Predictions of a model fitted to DFT for known or invented materials (not simulated directly)

We ran ML-r²SCAN on O<sub>16</sub>S<sub>4</sub>SeTe [Cmcm] and found that its average lattice thermal conductivity κ<sub>L</sub> at 300 K without isotope scattering (Boltzmann transport equation, r2SCAN) is 1.03 W m-1 K-1. When Ge<sub>3</sub>Mo<sub>2</sub>N<sub>9</sub>Y<sub>4</sub>(100) surface [I4] is calculated with ML-RPBE, the RPBE-calculated nitrogen adsorption energy ΔE_N* is -0.08 eV. When a-MgSiO<sub>x</sub>N<sub>y</sub> (Mg:Si = 80:20, O:N = 64:36) is calculated with ML-r²SCAN (remark: a learned potential made the glass), the low-frequency dielectric constant is 10.2. We ran ML-r2SCAN+rVV10 on GeO<sub>19</sub>Os<sub>3</sub>Ta<sub>2</sub> [P2/c] and found that its estimated band gap is 1.38 eV. We ran ML-r²SCAN on Hf<sub>5</sub>InN<sub>6</sub>(131) surface [C2/m] and found that its γ<sub>surf</sub> is 1.28 J m⁻². We ran ML-r²SCAN on a-Al<sub>14</sub>H<sub>32</sub>N<sub>12</sub>Nb<sub>42</sub> (2.918 g/cm3) (remark: a learned potential made the glass) and found that its low-frequency dielectric constant is 15.8. We ran ML-RPBE on AgPt(01-12) surface [R-3m] and found that its RPBE-calculated sulfur adsorption energy ΔE_S* is -1.17 eV. We ran ML-r²SCAN on Sb in the Cu matrix (T = 400 K) and found that its intergranular segregation free energy is -0.75 eV. When Pbcn Mo2C(010) on Ia-3 Gd2O3(110) is calculated with ML-r2SCAN+rVV10 with HSE06 band edges (remark: this method failed a lab check; 4f levels left out), the n-SBH is 1.37 eV. When amorphous Hf49Si37Zr14 oxynitride with 43% N is calculated with ML-r²SCAN (remark: a learned potential made the glass), the low-frequency dielectric constant is 17.0. When Fe<sub>2</sub>FrO<sub>8</sub>Sr<sub>3</sub> [Amm2] is calculated with ML-r2SCAN+U, the bulk modulus B is 89 GPa. We ran ML-r²SCAN on K<sub>3</sub>O<sub>14</sub>V<sub>5</sub> [P31m] (remark: without LO-TO splitting) and found that its maximum zone-center phonon frequency (no LO-TO splitting) is 1033 cm-1.